Machine-learning estimates, not calculations

Compound; Theory; Remark; Work of separation [J/m²]
Pd2Si (11-21) [P-62m]/TiAl (101) [P4/mmm] stack; ML-r²SCAN+rVV10; -; 3.56
P6222 TaGe2(0001) on P3121 GeO2(10-10); ML-r²SCAN+rVV10; this method failed a lab check: work of separation; 2.66
I4/mmm Sr2TiO4(001) on R-3m NaRhO2(10-14); ML-r²SCAN+rVV10; -; 1
Cd2GeAs4 (001) [Pnma]/CaWO4 (001) [I41/a] stack; ML-r²SCAN+rVV10; -; 0.46
ZnF2 (101) [P42/mnm]/PbSe (110) [Fm-3m] stack; ML-r²SCAN+rVV10; -; 0.48
Pm-3m HoTl(100) on P4/mmm MnIr(110); ML-r²SCAN+rVV10; -; 3.84
Y3TaO7 (010) [C2221]/Sr2ZnN2 (001) [I4/mmm] stack; ML-r²SCAN+rVV10; -; 1
BaNb4O6 (001) [P4/mmm]/Mg (0001) [P63/mmc] stack; ML-r²SCAN+rVV10; -; 1
ZnAs (001) [Pbca]/ZrO2 (001) [P42/nmc] stack; ML-r²SCAN+rVV10; -; 0.79
Al (111) [Fm-3m]/Mo (111) [Im-3m] stack; ML-r²SCAN+rVV10; -; 4.28
CoSi2 (110) [Fm-3m]/Bi2GeTe4 (0001) [R-3m] stack; ML-r²SCAN+rVV10; this method failed a lab check: work of separation; 0.87
Pm-3m Ba3SnO(110) on R-3m Y2C(0001); ML-r²SCAN+rVV10; -; 0.63
Cmcm HfSi2(010) on P-31c Ti3O(0001); ML-r²SCAN+rVV10; -; 5.11
Ta2Si (112) [I4/mcm]/Tb (0001) [P63/mmc] stack; ML-r²SCAN+rVV10; -; 3.48
Sb (01-15) [R-3m]/PtSe2 (0001) [P-3m1] stack; ML-r²SCAN+rVV10; -; 0.27
I4/mmm Ca4Bi2O(001) on Fm-3m MgS(100); ML-r²SCAN+rVV10; -; 0.45